ML estimates for real and hypothetical materials (not calculations):

ML-r²SCAN gives orthorhombic WMo$_2$B$_3$ [Cmcm, no. 63] a J$_s$ of 0.030 T.

ML-r²SCAN predicts that Ba4Hf6Sb3P [P4/mmm] has a Debye temperature θ$_D$ of 198 K.

ML-r2SCAN+rVV10 predicts that monoclinic Y$_6$GeTe$_5$ [C2/m, no. 12] has an interconnect figure of merit ρλ of 22.5 ×10⁻¹⁶ Ω m².

ML-r²SCAN predicts that monoclinic CuMo$_6$Te$_6$ [C2, no. 5] has an ε$_2$ at 1.5 eV excluding the intraband (Drude) term of 8.0.